Machine-learning estimates, not calculations

{"formula": "CrB-type TaB (001)/cubic PdCu₃ (111)", "xc": "surrogate r²SCAN+rVV10", "interface separation energy [J/m²]": 3.98}
{"formula": "Im-3m K(100) on Ima2 Sr2In2O5(100)", "xc": "surrogate r²SCAN+rVV10", "remark": "this method failed a lab check: work of separation", "interface separation energy [J/m²]": 2.12}
{"formula": "cubic NiMnSb (100)/orthorhombic YSi (111)", "xc": "surrogate r²SCAN+rVV10", "interface separation energy [J/m²]": 2.49}
{"formula": "cubic LaSe (100)/cubic Fe (110)", "xc": "surrogate r²SCAN+rVV10", "interface separation energy [J/m²]": 1.68}